Surrogate-model predictions

Crystal & Functional & Remark & Interfacial work of separation [J/m2] \\
\hline
3C-Ag(111)/monoclinic Pt$_3$Si(10$\bar{1}$) & ML-r2SCAN+rVV10 & - & 2.38 \\
hexagonal Be(0001)/orthorhombic Zn$_2$SnO$_4$(101) [spinel (111)] & ML-r2SCAN+rVV10 & this method failed a lab check: work of separation & 2.39 \\
B2 LiTl(111)/tetragonal TaO$_2$(101) & ML-r2SCAN+rVV10 & - & 1.28 \\
tetragonal Ta$_3$B$_2$(100)/CrB-type TaB(111) & ML-r2SCAN+rVV10 & - & 5.05 \\
Cu(001)–RhSi(110) interface & ML-r2SCAN+rVV10 & this method has passed no lab check, and failed one on pairs that react & 2.94 \\
In(101) on YB6(111) (calcium hexaboride structure) & ML-r2SCAN+rVV10 & this method has passed no lab check, and failed one on pairs that react & 0.93 \\
monoclinic TiS$_3$(10$\bar{1}$)/rhombohedral Th$_3$N$_4$(0001) & ML-r2SCAN+rVV10 & - & 0.8 \\
cubic VN(100)/hexagonal KSnAs(10$\bar{1}$0) & ML-r2SCAN+rVV10 & this method failed a lab check: work of separation & 0.79 \\
Cmcm ScSi(111) on Im-3m W(100) & ML-r2SCAN+rVV10 & - & 4.13 \\
monoclinic Ni$_3$Sn$_4$(20$\bar{1}$)/tetragonal Ta$_3$B$_2$(110) & ML-r2SCAN+rVV10 & - & 3.56 \\
Be(0001) on LaInO3(100) (orthorhombic perovskite structure) & ML-r2SCAN+rVV10 & this method failed a lab check: a work of adhesion's change between two substrates & 1.93 \\
Pm-3m RuAl(100) on R3c ZnSnO3(11-20) & ML-r2SCAN+rVV10 & this method failed a lab check: work of separation & 2.57 \\
rutile-type IrO$_2$(110)/half-Heusler DyNiSb(100) & ML-r2SCAN+rVV10 & this method failed a lab check: work of separation & 3.37 \\
Pm-3m FeNi3(100) on Cmcm CrB(111) & ML-r2SCAN+rVV10 & - & 5.29 \\
Fd-3m ZrW2(110) on P-6m2 LiPd(10-10) & ML-r2SCAN+rVV10 & - & 3.85 \\
Fm-3m YH2(110) on Immm Ti3B4(001) & ML-r2SCAN+rVV10 & - & 1.78 \\